# Machine-learning estimates for known or invented materials (not first-principles results)

Crystal, Space group, Method, T_lum (film thickness 10 nm) [%]
tetragonal La2Pt6AlSn, #107, ML-r²SCAN, 22.6
SrRhPdSb2, P4/nmm, ML-r²SCAN, 51.3
orthorhombic Sc6Zn5Cu, #71, ML-r²SCAN, 31.9
cubic Ba4Bi3VSe12, #229, ML-r2SCAN+U, 45.0
orthorhombic YHf2Au4Si4, #71, ML-r²SCAN, 20.3
cubic Sr3Ga11Ru6Pt12, #221, ML-r²SCAN, 23.8
orthorhombic SmTi5In6, #71, ML-r²SCAN, 24.4
tetragonal Ca3Sc6Tc3Ag5Sn2, #99, ML-r²SCAN, 27.2
trigonal Ba2CuSn4Ga3, #164, ML-r²SCAN, 18.4
tetragonal Mn2Co3Sn4, #84, ML-r²SCAN, 23.7
monoclinic Mg3Hg4Sn2, #12, ML-r²SCAN, 14.4
tetragonal CaMg6, #125, ML-r²SCAN, 27.4
monoclinic Si3Sn7, #12, ML-r²SCAN, 16.2
tetragonal CaNi4Ge2, #140, ML-r²SCAN, 39.5
La3NiPt2Al3, P-62m, ML-r²SCAN, 25.2
V10Cu4SiSnC10, P-6m2, ML-r²SCAN, 23.0
orthorhombic Ca3Ge2Ga2, #71, ML-r²SCAN, 26.7
orthorhombic Cu2GeTe2S, #36, ML-r²SCAN, 45.9
HoV6Cu6, P6/mmm, ML-r²SCAN, 19.7
Mo3InO, Pm-3m, ML-r²SCAN, 16.8
cubic Zr3Al2GaCu2, #225, ML-r²SCAN, 24.0
tetragonal Ba2Ir3Au4Al, #115, ML-r²SCAN, 25.4
orthorhombic Sc3IrPd, #69, ML-r²SCAN, 34.2
orthorhombic Ce2LaGe3, #65, ML-r²SCAN, 27.9